BaZn2As2O8 in P2_1/c, monoclinic, Ru_O; ML-DD-RSH-CAM (remark: further charges may be stable); transition level above valence band (+1/0): 4.9 eV
cobalt nickel silicide (CoNi3Si4) in Pm, monoclinic, (001) surface; ML-RPBE; adsorption energy of O by RPBE: -0.4 eV
Be5Ge2Si3N10 in C222, orthorhombic, (010) surface, from the bulk band edges; ML-r2SCAN; ionization energy: 6.6 eV
Ta7Bi16O56 in P-1, triclinic; ML-r2SCAN; energy of formation: -1.6 eV/atom
Mg-Ni-Sn compound Mg2NiSn in F-43m, cubic, (110) surface; ML-r2SCAN; surface energy: 0.7 J/m2
titanium molybdenum chloride (Ti5MoCl2) in I4/mmm, tetragonal; ML-r2SCAN; predicted band gap: 0.0 eV
Cu in Pm-3n, cubic, Mn in dilute solid solution; ML-r2SCAN; heat of solution from its element: 0.2 eV
lithium copper zinc oxide (Li5Cu3Zn4O12) in C2/m, monoclinic; ML-r2SCAN+U; bulk modulus: 105 GPa
Ca-Be-Bi compound CaBeBi in P6_3/mmc, hexagonal, (0001) surface; ML-r2SCAN+rVV10; work function: 2.0 eV
C2/m BiS2(10-1) on Cmcm ZrGe2(010); ML-r2SCAN+rVV10 (remark: this method failed a lab check); work of separation: 2.1 J/m²
amorphous Si70Al27Y3 oxynitride with 20% N; ML-r2SCAN (remark: a learned potential made the glass); predicted gap with tail states: 3.9 eV
tantalum nickel phosphide (Ta4NiP) in Pmc2_1, orthorhombic; ML-r2SCAN; plasma frequency: 2.5 eV
Li4Mo3S5 in P-1, (-111) surface; ML-r2SCAN+rVV10; surface energy: 0.7 J/m2
FeCaPO5 in C2/c, monoclinic; ML-r2SCAN+U; predicted band gap: 2.5 eV
copper niobium sulfide (Cu3NbS4) in I-4, tetragonal; ML-r2SCAN; static permittivity: 8
titanium chromium cobalt telluride (TiCr6CoTe12) in P312, trigonal, (0001) surface; ML-r2SCAN; work function: 4.5 eV
Sr2GeAs2 in P21/c, (30-1) surface; ML-r2SCAN; ionization energy: 3.5 eV
Ta3Sb on AlGaAs2(001); ML-r2SCAN with HSE06 band edges (remark: this method failed a lab check); electron barrier: 0.9 eV
scandium palladium lead germanide (Sc2Pd4PbGe) in P4/mmm, tetragonal, (101) surface; ML-r2SCAN; surface energy: 1.2 J/m2
Be2TeS in P-42c; ML-r2SCAN; electronic permittivity by r2SCAN: 6.0
Hf-V-Pt compound HfVPt2 in Amm2, orthorhombic; ML-r2SCAN; bulk modulus: 190 GPa
lutetium copper oxide (Lu4Cu2O7) in C2/m, monoclinic, (110) surface; ML-r2SCAN+U; ionization energy: 5.0 eV
amorphous hafnium sodium tungsten silicon oxide (Na/(Hf+Na+W+Si) = 0.29, W/(Hf+Na+W+Si) = 0.13, Si/(Hf+Na+W+Si) = 0.12); ML-r2SCAN with HSE06's shift (remark: a learned potential made the glass; this method failed a lab check); predicted Tauc gap: 4.5 eV
Mn in Fm-3m, cubic, N in dilute solid solution; ML-r2SCAN; heat of solution from its element: 0.0 eV